# Output of a DFT surrogate (not first-principles results)

amorphous Si58La42 oxide by ML-r²SCAN (remark: a learned potential made the glass) => formation energy per atom (ΔEf) -3.29 eV per atom